Estimates from a network trained on simulations for materials that may not exist:

We ran ML-GGA-PBEsol on tetragonal Y5TeSe5S (P4/mbm) and found that its B0 is 70 GPa.
When Y7CuMn8Te8O48 (P1) is calculated with ML-r2SCAN+U+rVV10, the estimated bandgap is 0.76 eV.
We ran ML-HSE on a (100) slab of monoclinic PtSeS (C2/c) (from the bulk band edges) and found that its VBM depth below vacuum is 6.00 eV.
We ran ML-r²SCAN on Zr dissolved in Co (hcp) at 500 K and found that its free energy of grain boundary segregation is -0.91 eV.
We ran ML-r2SCAN+rVV10 on monoclinic PtTiS4 (C2/m) and found that its estimated bandgap is 0.51 eV.
We ran ML-HSE06 with spin–orbit coupling on the Ge0.5Si0.5/Ge0.65625Si0.34375 interface, (110) orientation, at the in-plane lattice constant of Si (remark: this method failed a lab check) and found that its barrier height for holes going from Si0.5Ge0.5 to Si0.34375Ge0.65625 is -0.17 eV.
We ran ML-r²SCAN on germanium-antimony-phosphorus-selenium glass (11 at.% Ge, 15 at.% Sb, 32 at.% P and 42 at.% Se) (remark: a learned potential made the glass) and found that its ε(0) is 14.4.
When Co alloyed with Zn (T = 900 K) is calculated with ML-r²SCAN, the free energy of grain boundary segregation is -0.16 eV.